At the ML-DFT (r2SCAN) level, Hg3Ga2O6 (C2, #5) shows an optical dielectric constant calculated with r2SCAN of 4.7. At the ML-r²SCAN and r²SCAN+rVV10 level, ZnAl2GeSe6 (Pna2_1, #33) shows a clamped-ion dielectric permittivity ε(∞) of 6.1. At the ML-hybrid DFT (HSE06) level, RaRuF6 (R-3m, #166) shows a clamped-ion dielectric permittivity ε(∞) of 2.5. At the ML-HSE06, on the structure from r²SCAN+U level, NbZnIrO6 (P42/mnm) shows a clamped-ion dielectric permittivity ε(∞) of 8.0. According to ML-r²SCAN and r²SCAN+rVV10, Ca2Nb4HgO14 (R-3) has a clamped-ion dielectric permittivity ε(∞) of 5.4. At the ML-hybrid DFT (HSE06) level, Ca4PrO(GaO3)3 (Cm, #8) shows a clamped-ion dielectric permittivity ε(∞) of 3.4. According to ML-DFT (r2SCAN), Cs3VOS3 (Cmc2_1, #36) has a clamped-ion dielectric permittivity ε(∞) of 3.4. According to ML-r²SCAN+U and HSE06, Mn11SnO24 (Pmm2) has a clamped-ion dielectric permittivity ε(∞) of 6.5. According to ML-hybrid DFT (HSE06), LiCa4Sb3O12 (Im-3m) has a clamped-ion dielectric permittivity ε(∞) of 3.5. According to ML-hybrid DFT (HSE06), PtSe (Fmm2, #42) has a clamped-ion dielectric permittivity ε(∞) of 13. According to ML-DFT (r2SCAN), GdZnAsO (I4mm, #107) has an optical dielectric constant calculated with r2SCAN of 10. At the ML-hybrid DFT (HSE06) level, Cu2CrO5 (C2/m, #12) shows a clamped-ion dielectric permittivity ε(∞) of 4.5.